Calculated results with some random noise added

{"compound": "orthorhombic hafnia (HfO₂)", "space_group": "Pca2₁", "system": "pair made of Y replacing Hf and F replacing O (Y_Hf–F_O)", "method": "approximate DFT-HSE06", "E_b (F_O⁺¹ + Y_Hf⁰ -> (F_O-Y_Hf)⁺¹, positive = bound) [eV]": 0.04}
{"compound": "α-Al2O3", "space_group": "R-3c", "system": "C on Al's site next to Y on Al's site", "method": "approximate DFT-HSE06", "remark": "C_Al–Y_Al(-3) can rearrange into a lower defect; C_Al–Y_Al(-3) is lower with its parts further apart; C_Al–Y_Al(-3) has rearranged away from the named sites; the host may rearrange around C_Al(-3)", "E_b (C_Al⁻³ + Y_Al⁰ -> (C_Al-Y_Al)⁻³, positive = bound) [eV]": 0.19}